ML estimates (not calculations):

formula, functional, remark, ΔE_c (insulator relative to the semiconductor) [eV]
amorphous Be0.6Hf0.4O1.4/ML WSe2 interface, ML-r2SCAN with hybrid band edges, a learned potential made the glass; this method failed a lab check, 2.19
amorphous Ti2Y2O7/GaN interface, ML-r2SCAN with hybrid band edges, a learned potential made the glass; this method failed a lab check, 1.06
amorphous Nb0.9Sc0.1O2.4/4H-SiC interface, ML-r2SCAN with hybrid band edges, a learned potential made the glass; this method failed a lab check, -0.16
amorphous Ti0.9Si0.1O1.45N0.36/InSb interface, ML-r2SCAN with hybrid band edges, a learned potential made the glass; this method failed a lab check, 1.61
amorphous HfO1.71N0.19/Ge interface, ML-r2SCAN with hybrid band edges, a learned potential made the glass; this method failed a lab check, 2.39
amorphous Mg0.6Lu0.4O1.03N0.11 on monolayer WS2, ML-r2SCAN with hybrid band edges, a learned potential made the glass; this method failed a lab check, 2.60
amorphous Hf0.6Ga0.4O1.1N0.47 on InGaAs2, ML-r2SCAN with hybrid band edges, a learned potential made the glass; this method failed a lab check, 2.06
amorphous Hf0.7Ti0.3O2/Ge interface, ML-r2SCAN with hybrid band edges, a learned potential made the glass; this method failed a lab check, 1.96
amorphous Si0.7Sc0.3O1.13N0.48/4H-SiC interface, ML-r2SCAN with hybrid band edges, a learned potential made the glass; this method failed a lab check, 1.83
amorphous Si0.7Al0.3O1.85/Ge interface, ML-r2SCAN with hybrid band edges, a learned potential made the glass; this method failed a lab check, 4.27
amorphous Si0.7Mg0.3O1.7/GaN interface, ML-r2SCAN with hybrid band edges, a learned potential made the glass; this method failed a lab check, 3.55
amorphous Ba2Ta2O7 on Ga2AsP, ML-r2SCAN with hybrid band edges, a learned potential made the glass; this method failed a lab check, 1.51
amorphous Mg0.8Al0.2O1.1 on GaN, ML-r2SCAN with hybrid band edges, a learned potential made the glass; this method failed a lab check, 1.25
amorphous Y2Si2O7/Ge interface, ML-r2SCAN with hybrid band edges, a learned potential made the glass; this method failed a lab check, 3.38
amorphous Ga0.6Er0.4O1.29N0.14 on 4H-SiC, ML-r2SCAN with hybrid band edges, a learned potential made the glass; this method failed a lab check; 4f levels left out, -0.45
amorphous Sc0.6La0.4O1.5/GaSb interface, ML-r2SCAN with hybrid band edges, a learned potential made the glass; this method failed a lab check, 2.32
amorphous B0.6Hf0.4O1.7/GaN interface, ML-r2SCAN with hybrid band edges, a learned potential made the glass; this method failed a lab check, 3.12
amorphous AlTaO3/4H-SiC interface, ML-r2SCAN with hybrid band edges, a learned potential made the glass; this method failed a lab check, 0.49
amorphous Mg0.8Hf0.2O1.2/GaN interface, ML-r2SCAN with hybrid band edges, a learned potential made the glass; this method failed a lab check, 1.24
amorphous SiZnO3/4H-SiC interface, ML-r2SCAN with hybrid band edges, a learned potential made the glass; this method failed a lab check, 0.48
amorphous Al0.9Ge0.1O2/InGaAs2 interface, ML-r2SCAN with hybrid band edges, a learned potential made the glass; this method failed a lab check, 2.94
amorphous Hf0.5Mg0.5O1.09N0.27/ML WSe2 interface, ML-r2SCAN with hybrid band edges, a learned potential made the glass; this method failed a lab check, 2.14
amorphous Al0.5Pr0.5O1.29Ho0.14/4H-SiC interface, ML-r2SCAN with hybrid band edges, a learned potential made the glass; this method failed a lab check; 4f levels left out, 0.45
amorphous La0.8Dy0.2O1.5/GaN interface, ML-r2SCAN with hybrid band edges, a learned potential made the glass; this method failed a lab check; 4f levels left out, 1.63
amorphous P0.8La0.2O2.3/GaN interface, ML-r2SCAN with hybrid band edges, a learned potential made the glass; this method failed a lab check, 4.62
amorphous GaNbO4/4H-SiC interface, ML-r2SCAN with hybrid band edges, a learned potential made the glass; this method failed a lab check, 0.03
amorphous Tb0.8Ta0.2O1.7/4H-SiC interface, ML-r2SCAN with hybrid band edges, a learned potential made the glass; this method failed a lab check; 4f levels left out, 0.14
amorphous Zr0.8Sr0.2O1.8 on GaN, ML-r2SCAN with hybrid band edges, a learned potential made the glass; this method failed a lab check, 1.64
amorphous GeO2/InAs interface, ML-r2SCAN with hybrid band edges, a learned potential made the glass; this method failed a lab check, 2.25
amorphous Al0.6Pr0.4O1.5/4H-SiC interface, ML-r2SCAN with hybrid band edges, a learned potential made the glass; this method failed a lab check; 4f levels left out, 0.82
amorphous Ti0.8Ba0.2O1.8/AlGaAs2 interface, ML-r2SCAN with hybrid band edges, a learned potential made the glass; this method failed a lab check, 0.26
amorphous Ga0.9P0.1O1.6/Ge interface, ML-r2SCAN with hybrid band edges, a learned potential made the glass; this method failed a lab check, 0.73